Crystal; Space group; System; Theory; Remark; Result
MgAl₂Zn₃Ge₃Se₁₀; P1̄; -; ML-r²SCAN+rVV10; -; shear modulus 20.1 GPa
CaTe2O7; P-1; -; ML-r2SCAN meta-GGA; -; estimated band gap 2.26 eV
nickel; P6₃/mmc; single phosphorus impurity atom; ML-r2SCAN meta-GGA; -; heat of solution from its element -1.01 eV
(0001)-oriented Pt₃Se₄ surface; R3̄m; -; ML-r2SCAN meta-GGA; -; adsorption energy of OOH by r2SCAN 4.49 eV
(101̄0)-oriented Na₃In₂(VO₄)₃ surface; R3; from the bulk band edges; ML-HSE06 hybrid DFT; -; ionization energy 8.48 eV
non-crystalline Pb₄₄.₉Hf₃.₄O₅₁.₇; -; -; ML-r²SCAN+rVV10; a learned potential made the glass; Young's modulus 32.3 GPa
(013)-oriented Mg₆GaTa₂ surface; Immm; -; ML-r²SCAN+rVV10; -; surface energy 1.17 J/m2
YIn7N8; P3m1; Ti on Y's site; ML-r²SCAN with HSE06 band edges; further charges may be stable; transition level above valence band (0/-1) 1.72 eV
yttrium scandate/silver tantalate, coherently strained to (001)-oriented Ba₀.₅Pb₀.₅ZrO₃; -; -; an ML model of a dielectric-dependent hybrid + spin-orbit coupling; this method failed a lab check; electron barrier from the first layer into the second -2.35 eV
CaIn₅Sb₃As₂; P1; -; ML-r²SCAN+rVV10; without LO-TO splitting; top optical phonon 223 cm-1
Ba4Nb2O9; P321; O vacancy, in the growth that favours it most; ML-r²SCAN with HSE06 band edges; further charges may be stable; formation energy with Fermi level in mid gap -0.91 eV
K₉Bi₅Te₁₀Se₂; R3m; neutral Te vacancy defect (VTe), under tellurium-rich conditions; ML-r2SCAN meta-GGA; -; defect formation energy 1.88 eV